Values estimated by a neural network for known or invented materials (not simulated directly)

crystal, space group, case, functional, E_vac − E_VBM [eV]
bismuth oxide Bi2O3, "Pbcn, #60", "(1 0 0)-oriented surface, from the bulk band edges", ML-HSE06, 5.50
C6H8B2O4, P-1, "(001) surface, from the bulk band edges", ML-HSE06, 6.17
(1 1 2)-oriented O4SbTl surface, "Cmcm, #63", from the bulk band edges, ML-HSE06, 8.43
zinc gallium sulfide ZnGa2S4, "Fd-3m, #227", "(1 1 0)-oriented surface, from the bulk band edges", ML-HSE06, 7.36
(1 1 -2)-oriented F14SSr3 surface, "C2/m, #12", from the bulk band edges, ML-HSE06, 9.79
lanthanum nitride LaN, "Fm-3m, #225", "(2 1 0)-oriented surface, from the bulk band edges", ML-HSE06, 2.95
strontium magnesium molybdenum oxide SrMgMo2O8, "I-4m2, #119", "(1 0 0)-oriented surface, from the bulk band edges", ML-r2SCAN, 8.14
(0 1 0)-oriented double perovskite Ca2LuO6Sb surface, -, from the bulk band edges, ML-r2SCAN, 6.78
(1 0 -2)-oriented Mg3SeTe2 surface, "Cc, #9", from the bulk band edges, ML-HSE06, 6.41
strontium manganese oxide Sr4Mn3O10, "Cmce, #64", "(1 0 0)-oriented surface, from the bulk band edges", ML-HSE06, 7.19
(0 0 1)-oriented C15H20O3 surface, "P-1, #2", from the bulk band edges, ML-r²SCAN+rVV10, 5.00
Ba3AlSb3, Cmce, "(001) surface, from the bulk band edges", ML-r²SCAN+rVV10, 3.32